ML estimates for real and hypothetical materials (not first-principles results)

an ML model of a learned potential run on a-Se0.47Ge0.27Si0.26 finished: ρ = 3.8 g/cm^3
an ML model of a learned potential run on amorphous Ge20Si16Sb11Se53 finished: ρ = 4.1 g/cm^3
an ML model of a learned potential run on amorphous Ti44Sb33Y23 oxide finished: ρ = 4.7 g/cm^3
an ML model of a learned potential run on a-S0.68Se0.19Ge0.13 finished: ρ = 2.6 g/cm^3
an ML model of a learned potential run on amorphous Al73Ge27 oxynitride with 9% N finished: ρ = 3.3 g/cm^3
an ML model of a learned potential run on amorphous Ge30Ga14Te38Se18 finished: ρ = 5.1 g/cm^3
an ML model of a learned potential run on amorphous Sb77Ta17Y6 oxynitride with 29% N finished: ρ = 5.7 g/cm^3
an ML model of a learned potential run on amorphous silicon aluminum tantalum scandium oxynitride (Si0.4Al0.28Ta0.24Sc0.08O1.77N0.113) finished: ρ = 3.9 g/cm^3